MnMgO (P4_2/mmc, no. 131)
functional: ML-PBEsol
E_f: -1.4 eV atom⁻¹

Li3Y2GaF12 (I41/a)
functional: ML-r²SCAN
predicted band gap E_g: 7.6 eV

Sn2PaRb3S6 (C2/m, no. 12), neutral sulfur vacancy (V_S), in the sulfur-rich limit
functional: ML-r2SCAN+rVV10
ΔE_f: 3.3 eV

LaCuAl6 (P4/mmm), (103) surface
functional: an ML model of the study of adsorption in HSE06+D4 (starting from r2SCAN's structures)
E_ads(H) from HSE06+D4: -0.5 eV